Estimates for ideal, clean interfaces

Formula	Theory	Remark	Work of separation [J/m²]
LaNi2(111)/Tl(0001)	surrogate r2SCAN+rVV10	-	1.7
Rh(111)/Cr2O3(0001)	surrogate r2SCAN+rVV10	this method failed a lab check: work of separation	1.7
NdZn(100)/Tl(0001)	surrogate r2SCAN+rVV10	-	1.6
Nd(0001)/Hf5Ge3(10-11)	surrogate r2SCAN+rVV10	-	2.5
P6/mmm BaAg5(0001) on P63/mmc Zr(10-11)	surrogate r2SCAN+rVV10	-	2.7
TaGe2(0001)/NiS(10-11)	surrogate r2SCAN+rVV10	-	2.3
P63/mmc PtSn(10-10) on P6/mmm CoSn(10-10)	surrogate r2SCAN+rVV10	-	2.7
α-W(111)/WB2(0001)	surrogate r2SCAN+rVV10	-	5.1
cubic La(100)/Sr(0001)	surrogate r2SCAN+rVV10	-	1.1
C2/c CaAl4O7(110) on R-3m RbLaO2(10-14)	surrogate r2SCAN+rVV10	-	1.7
TmTl(110)/TiO2(101) [I41/amd]	surrogate r2SCAN+rVV10	this method failed a lab check: work of separation	2.1
ZrTe3(10-1)/AlSb(110)	surrogate r2SCAN+rVV10	this method failed a lab check: work of separation	0.8
P-3m1 La2O3(0001) on P213 RuGe(100)	surrogate r2SCAN+rVV10	-	1.4
LuS(100)/AlP(100)	surrogate r2SCAN+rVV10	this method failed a lab check: work of separation	1.7
AuZn(100)/Ho2O2Se(01-11)	surrogate r2SCAN+rVV10	this method failed a lab check: work of separation	1.2
InN(10-10)/Th2N2Te(101)	surrogate r2SCAN+rVV10	-	1.3
Zr5Al3C(10-10)/KTaO3(110)	surrogate r2SCAN+rVV10	this method failed a lab check: work of separation	1.8
Cmcm YGe3(010) on P42/mnm SnO2(100)	surrogate r2SCAN+rVV10	this method failed a lab check: work of separation	2.8
WN(10-10)/PdGa(110)	surrogate r2SCAN+rVV10	-	1.4
I4/mcm CuAl2(101) on Pm-3m MgPd(100)	surrogate r2SCAN+rVV10	-	3.5
AlP(111)A/ZrS2(0001)	surrogate r2SCAN+rVV10	-	0.8
AgI(100)/RbIO3(11-20)	surrogate r2SCAN+rVV10	-	0.3
SrHfO3(010)/LiI(100)	surrogate r2SCAN+rVV10	-	1
Ti5Al2C3(0001)/NbGa3(001)	surrogate r2SCAN+rVV10	-	4.1
R-3m KHoS2(10-14) on Cmc21 Bi2GeO5(110)	surrogate r2SCAN+rVV10	-	0.8
NdZn(100)/hexagonal CdSe(11-20)	surrogate r2SCAN+rVV10	this method failed a lab check: work of separation	1.7
Ir(111) on Ta-ended TaN(0001) (tungsten carbide structure)	surrogate r2SCAN+rVV10	this method has passed no lab check, and failed one on pairs that react	6.5
R-3m TlBiTe2(0001) on Fm-3m CdF2(111)	surrogate r2SCAN+rVV10	-	0.3
Fd-3m LaNi2(111) on P42/nmc HfO2(100)	surrogate r2SCAN+rVV10	this method failed a lab check: work of separation	1.8
PtS(101)/Y2Ti2O7(110)	surrogate r2SCAN+rVV10	-	0.7
LaMg(100)/Na2Se(110)	surrogate r2SCAN+rVV10	this method failed a lab check: work of separation	0.7
PrMg2(110)/La2Hf2O7(110)	surrogate r2SCAN+rVV10	this method failed a lab check: work of separation	1.1